Estimates, from a fitted model

# ML-estimated stiffness coefficient C12 [gigapascals]; ML-estimated bulk modulus K [GPa]; ML-estimated melting point [kelvin]; ML-estimated thermal conductivity λ [W/(cm K)]; ML-estimated shear modulus [gigapascals]
Nb3Sn7 is 73 100 1383 0.053 48
VDyW8 is 175 250 2693 0.28 100
La2Mg3O12Si3 (Ia-3d) is 87 130 1874 0.032 67
Fe2.925Cu0.081Mg0.069Al1.9Si2.9Ge0.1O12 is 113 180 1690 0.042 90
Nb0.29Mo0.71 is 154 240 2543 1.1 100
Cu0.99Be0.01O is 86 120 1490 0.070 34
AlPd8Pt is 156 190 1647 0.43 55
CaHF is 38.5 62 1420 0.050 39